Estimates, from a fitted model

# ML-estimated lattice constant [Å]; ML-estimated volume per atom [Å³/atom]; ML-estimated highest phonon frequency ω_max [cm^-1]; ML-estimated elastic modulus [GPa]; ML-estimated linear thermal expansion coefficient [10⁻⁶/K]
I213 Nd4P6O21, 8.54 13.2 1154 103 10.7
hexagonal In2CuLu6 (P-62m), 8.91 25 172 87 12.7
cubic V3Os0.4Ru0.6 (Pm-3n), 4.817 13.6 351 289 7.4
cubic ZnLi2O2F (Fm-3m), 3.619 9.1 677 129 19.5
hexagonal Pt2SnTb (P6_222), 4.654 19.9 188 135 11.1
Im-3m Mo0.97Fe0.03, 3.088 15.4 270 317 5.7
hexagonal BaGe4N7Sc (P6_3mc), 5.950 12.9 904 223 5.4
cubic TiNbS3 (Pm-3m), 4.823 17.5 405 143 11.1